Surrogate-model predictions

When Sc on the Si site next to interstitial F in β-SiC is calculated with surrogate HSE06, the binding energy (positive if they attract) (Sc_Si(-1) + F_i(+1) → Sc_Si–F_i(0)) is 1.47 eV.

We ran ML-HSE06 on a nearest-neighbor pair of a nitrogen atom at an interstitial site and aluminum substituting for carbon in diamond and found that its binding energy (positive if they attract) (Al_C(-1) + N_i(-1) → Al_C–N_i(-2)) is -0.14 eV.

When the Fe-on-Sn substitution and Y substituting for Sn side by side in α-SnO is calculated with ML-estimated HSE06, the binding energy of the +2 complex is -0.05 eV.

We ran surrogate HSE06 on the nearest-neighbour pair of P substituting for Al and the N interstitial in wurtzite AlN (P63mc) and found that its complex binding energy for total charge +1 is 2.5 eV.

We ran ML-predicted HSE06 on a complex of substitutional Ca on the Si sublattice and the Si vacancy in β-Si3N4 and found that its neutral-state association energy is 3.31 eV.

We ran ML-predicted HSE06 on Mn at an interstitial site as a nearest neighbour of interstitial C in 2H-MoS2 (P63/mmc) and found that its charge-neutral pair binding energy is 1.94 eV.

When a nearest-neighbor pair of a N_i interstitial and Sn on the Al site in α-Al2O3 (R-3c) is calculated with estimated HSE06, the binding energy of the pair in charge state +1 is 0.14 eV.

We ran ML-predicted HSE06 on the Cu_Si substitutional defect as a nearest neighbour of the P-on-Si substitution in α-quartz SiO2 and found that its binding energy of the neutral pair is 6.37 eV.

We ran ML-HSE06 on the Mg_B-Na_B complex in h-BN (P63/mmc) and found that its pair binding energy (Mg_B(-1) + Na_B(-1) → Mg_B–Na_B(-2)) is 0.73 eV.

When the Mo_Hf-Be_i complex in monoclinic HfO2 (P21/c) is calculated with surrogate HSE06, the association energy for Mo_Hf(+1) + Be_i(+2) → Mo_Hf–Be_i(+3) is -0.33 eV.

When the W_Hf-Cu_i complex in Hf0.5Zr0.5O2 in hafnia's polar orthorhombic form, with Hf and Zr in alternate (001) planes is calculated with ML-HSE06, the binding energy at E_F = the conduction band's bottom is 0.64 eV.

When Ga on Ge's site next to Mg on Ge's site in diamond-cubic Ge (Fd-3m) is calculated with ML-HSE06, the energy gain upon Ga_Ge(-1) + Mg_Ge(-2) → Ga_Ge–Mg_Ge(-3) is -0.91 eV.

We ran estimated HSE06 on Be substituting for Ga next to a Ni_i interstitial in wurtzite GaN and found that its complex binding energy for total charge +1 is 2.08 eV.

When a complex of Sb at a Zn site and Ti in place of one Zn atom in sphalerite ZnSe is calculated with ML-HSE06, the binding energy (Fermi level at mid-gap) is -0.19 eV.

We ran ML-predicted HSE06 on Ti on Zn's site next to interstitial O in zinc-blende ZnS (F-43m) and found that its binding energy for all-neutral constituents is 1.78 eV.

When a complex of Sc on the Mg site and a Fe atom at an interstitial site in rock-salt MgO is calculated with ML-estimated HSE06, the defect-pair binding energy for Sc_Mg(+1) + Fe_i(+3) → Sc_Mg–Fe_i(+4) is -1.54 eV.

We ran surrogate HSE06 on the first-neighbour pair formed by the O interstitial and Bi substituting for Si in zinc-blende SiGe (F-43m) (an ordered alloy) and found that its binding energy with the Fermi level at the valence band's top is 0.05 eV.

We ran estimated HSE06 on a carbon atom occupying an oxygen site paired with a zirconium atom occupying a copper site in cuprite Cu2O and found that its binding energy (positive if they attract) (C_O(-1) + Zr_Cu(+1) → C_O–Zr_Cu(0)) is 1.13 eV.

We ran ML-predicted HSE06 on a complex of an interstitial Cu atom and one H atom in an interstitial position at nearest-neighbour separation in quartz-type GeO2 and found that its pair binding energy at total charge 0 is 2.08 eV.

We ran ML-HSE06 on the As vacancy with In on the B sublattice as its nearest neighbour in cubic BAs (F-43m) and found that its binding energy associated with In_B(0) + v_As(-1) → In_B–v_As(-1) is 2.24 eV.

When the Nb_Ga-V_In pair in CuAu-I ordered InGaAs2 (P-4m2) (an ordered alloy) is calculated with surrogate HSE06, the binding energy with the Fermi level at the valence band's top is 0.8 eV.

When Ni on Zn's site next to Si on Zn's site in zinc-blende ZnTe is calculated with surrogate HSE06, the binding energy (attraction positive) for Ni_Zn(-1) + Si_Zn(+2) → Ni_Zn–Si_Zn(+1) is 0.65 eV.

We ran estimated HSE06 on a nearest-neighbor pair of a vacancy on the O site and a V_N vacancy in Si2N2O (Cmc21) and found that its fixed-charge binding energy (q = -2) is 0.77 eV.

When N substituting for Se immediately neighbouring one Si atom in place of a host W atom in bulk 2H-WSe2 is calculated with surrogate HSE06, the Fermi-level-dependent binding energy at the conduction band's bottom is -0.86 eV.